Estimates for ideal, clean interfaces

Crystal  Functional  Remark  Interfacial work of separation [J/m^2]
Pm-3m TbHg(100) deposited on Fm-3m HfB12(111)  ML-estimated r2SCAN+rVV10  -  4.11
Pmmn TaNi3(001) on P4/nmm BiOI(001)  ML-estimated r2SCAN+rVV10  this method failed a lab check: work of separation  0.83
C2/c BiVO4(010) deposited on P4/nmm WO3(001)  ML-estimated r2SCAN+rVV10  -  0.49
I4/mmm ZrH2(101) deposited on I-42d CaGeN2(001)  ML-estimated r2SCAN+rVV10  this method failed a lab check: work of separation  2.1
P4/mmm TaRu(101) deposited on Fm-3m YB12(110)  ML-estimated r2SCAN+rVV10  -  5.16
P63/mcm Hf5Si3(10-10) on P4/mmm CoPt(101)  ML-estimated r2SCAN+rVV10  -  4.52
interface between Zn(0001) and Al2O3(01−12) (corundum structure)  ML-estimated r2SCAN+rVV10  this method failed a lab check: a work of adhesion's change between two substrates  0.68
C2/m TaTe2(20-1) deposited on Pnma Pd3B(010)  ML-estimated r2SCAN+rVV10  -  1.41
P-3m1 PdTe2(0001) on Pnma SrGd2O4(100)  ML-estimated r2SCAN+rVV10  this method failed a lab check: work of separation  0.47
P63/mcm Ti5Si3(10-10) deposited on I4/mmm Sr2ZnN2(001)  ML-estimated r2SCAN+rVV10  this method failed a lab check: work of separation  2.1
interface between Ti(0001) and AlN(11−20) (wurtzite type)  ML-estimated r2SCAN+rVV10  this method failed its lab check  2.95
F-43m BN(100) on Ama2 Sr2GeSe4(010)  ML-estimated r2SCAN+rVV10  -  1.05